{"formula": "CuGe3(10-10)", "sg": "No. 194", "xc": "ML-r²SCAN", "work function [eV]": 4.48}
{"formula": "Ca3Mg4Co6Si5Ge", "sg": "No. 71", "xc": "ML-r²SCAN", "ħω_p [eV]": 2.62}
{"formula": "Fm-3m CdO(100) on F-43m TaRuSb(110)", "xc": "ML-r2SCAN+rVV10", "remark": "this method failed a lab check", "work of separation W_sep [J/m²]": 2.28}
{"formula": "Ti8In8ON3(10-14)", "sg": "No. 166", "xc": "ML-r²SCAN", "work function [eV]": 3.85}
{"formula": "BaPdAl4", "sg": "No. 51", "case": "Pd–Ba antisite pair, charge: 0", "xc": "ML-r²SCAN", "antisite pair formation energy (nearby sites) [eV]": 3.49}
{"formula": "Sn6Pd2Au(10-10)", "sg": "No. 162", "xc": "ML-r²SCAN", "work function [eV]": 4.28}
{"formula": "Cs6Bi2O9", "sg": "No. 59", "case": "neutral vacancy on the oxygen sublattice, oxygen-rich environment", "xc": "ML-r²SCAN", "ΔE_f [eV]": 0.15}
{"formula": "amorphous Hf21Sb20Se32Te27", "xc": "ML-r2SCAN+rVV10", "remark": "a learned potential made the glass", "per-atom formation energy [eV per atom]": -0.61}
{"formula": "Fm-3m BaF2(111) on Cmcm ZrSi(010)", "xc": "ML-r2SCAN+rVV10", "remark": "this method failed a lab check", "work of separation W_sep [J/m²]": 0.79}
{"formula": "BaSc5(20-21)", "sg": "No. 191", "xc": "ML-PBEsol", "work function [eV]": 2.89}
{"formula": "NbAu3(114)", "sg": "No. 44", "xc": "ML-r²SCAN", "work function [eV]": 4.84}
{"formula": "amorphous Ba0.38Al0.37B0.25OxNy (N/(N+O) = 0.5)", "xc": "ML-r2SCAN+rVV10", "remark": "a learned potential made the glass", "per-atom formation energy [eV per atom]": -2.13}
{"formula": "Zn2Be8PoTe9", "sg": "P-1", "xc": "ML-HSE06", "estimated VBM–CBM gap [eV]": 2.34}
{"formula": "Zr3Cu4Si2 contact to 3C-SiC (110)", "xc": "ML-r²SCAN", "interfacial energy [J/m²]": 1.92}
{"formula": "CuAu2In3", "sg": "No. 194", "xc": "ML-r2SCAN+rVV10", "estimated VBM–CBM gap [eV]": 0.00}
{"formula": "Im-3m V(100) on P-4m2 InGaP2(100) [zincblende (110)]", "xc": "ML-r2SCAN+rVV10 with HSE06 band edges", "remark": "this method failed a lab check", "Schottky barrier to the conduction band [eV]": 0.88}